Estimated by a model fitted to DFT

{"formula": "anatase TiO2", "sg": "I41/amd", "case": "Zn on Ti's site next to interstitial vanadium (V, which isn't a vacancy)", "xc": "ML-HSE06", "remark": "shallow levels aren't counted", "transition level above valence band (+4/+3) [eV]": 0.45}
{"formula": "h-BN", "case": "pair made of substitutional Be on the B site and interstitial Cu (Be_B–Cu_i)", "xc": "ML-HSE06", "binding energy (positive if they attract) (Fermi level at the valence band's top) [eV]": 2.26}
{"formula": "3C-SiC", "case": "diffusion of the S_C-v_C complex, neutral charge state", "xc": "estimated r2SCAN", "migration barrier [eV]": 4.14}
{"formula": "HfO2", "sg": "Pca21", "case": "Lu on Hf's site next to Sc on Hf's site", "xc": "estimated HSE06", "remark": "shallow levels aren't counted", "transition level below conduction band (0/-2) [eV]": 4.95}